# A fitted model's guesses (not calculations)

GaNiTi (P4/nmm, no. 129) / ML-r²SCAN / dip reflectance: 48.9 %
AuSbTa (F4̄3m, no. 216) / ML-r²SCAN / dip reflectance: 38.5 %
CCo₅Cu₈ (F4̄3m, no. 216) / ML-r²SCAN / dip reflectance: 55.1 %
Ag₃GeY₄ (I4/mmm, no. 139) / ML-r²SCAN / dip reflectance: 37.6 %
NpPd₉Sc₂ (P4/mmm, no. 123) / ML-r²SCAN / dip reflectance: 47.5 %
CuMoSc₂ (P4/mmm, no. 123) / ML-r²SCAN / dip reflectance: 48.1 %
Dy₃Mo₁₂S₂₀Sr₂ (Fmm2, no. 42) / ML-r²SCAN / dip reflectance: 36.9 %
Ga₅LiY (P4/mmm, no. 123) / ML-r²SCAN / dip reflectance: 67.1 %
Pt₃SeV₄ (Pmmm, no. 47) / ML-r²SCAN / dip reflectance: 53.0 %
AuGa₃Sc₃Sn₂ (Cmmm, no. 65) / ML-r²SCAN / dip reflectance: 53.3 %
CoRuCu (P3m1) / ML-r²SCAN / dip reflectance: 65.9 %
La3Y3CdS8 (R-3m) / ML-r²SCAN / dip reflectance: 6.8 %